ML-r2SCAN with hybrid band edges predicts that amorphous CaBeO2 on GaN (remark: a learned potential made the glass; this method failed a lab check) has a conduction band offset Ec(CaBeO₂) − Ec(GaN) of 1.69 eV.
ML-r2SCAN+U predicts that monoclinic ScFePO₅ in C2/m, #12 has an enthalpy of formation of -2.79 eV per atom.
ML-r2SCAN+rVV10 predicts that PdTe(101̄0) on a Si(110) substrate, fit 2 (remark: this method failed a lab check) has a work of separation (WoS) of 1.79 J/m2.
ML-r2SCAN+rVV10 gives rhombohedral K₂La₈Y₆Sc₈Te₂₅ in R3̄m, #166 an estimated band-gap energy of 0.00 eV.